Rough figures, taken from calculations and perturbed at random

Calculations on a nearest-neighbor pair of a missing C atom and P replacing a Si atom in 4H-SiC with approximate HSE06 yield a +3/+2 transition level relative to the CBM (downward) of 2.55 eV.

With approximate HSE06, we obtain for a complex of one Mg atom in place of a host Al atom and the N_O substitutional defect at nearest-neighbour separation in theta-Al2O3 a +2/+1 level below the conduction band minimum of 5.86 eV.